Estimates, from a fitted model

For each compound: ML-estimated forbidden gap [eV]; ML-estimated bulk modulus B [GPa]; ML-estimated linear expansion coefficient [10⁻⁶ K⁻¹]; ML-estimated melting point [K]; ML-estimated volume per atom [Å³ per atom]
F14 Nb2 S1 is 4.97 11.2 29.3 340 15.20
Al1 Ge6 Li1 S17 Tl6 is 2.44 24.4 16.3 830 25.2
O2 Sn1 Zn1 is 2.35 57 11.3 1200 15.39
Cu2Zn0.14Mg0.86SnS4 is 1.61 68 8.8 1200 20.6
Ba3.5B3Cu3.5O9F5 is 2.81 74 12.1 1300 12.83
Ga6 P5 Sb1 is 1.81 81 5.3 1400 21.5
Er1 P1 S1 is 1.25 101 11.4 1900 19.08
Na6ZnGe2 is 0.79 23.0 36.1 840 26.4
Al0.1In0.9As is 0.62 61 5.3 1200 27.3
Ag1 In3 Se5 is 1.17 34.8 8.3 1200 27.8
Zn3P2Se1.6S6.4 is 2.86 41.0 10.7 1100 21.9
Ni0.9Ir0.1C2N2 is 2.37 35.1 12.4 770 15.40
Cd1 Na2 Se4 Sn1 is 2.08 25.4 19.4 1000 27.2
CaLa1.4Pr0.6S4 is 2.49 66 13.1 1800 24.0
GaTeCl7 is 3.31 10.0 28.3 410 29.7
Cl4 Hg3 O14 Si3 Zn7 is 3.78 81 7.5 1300 14.81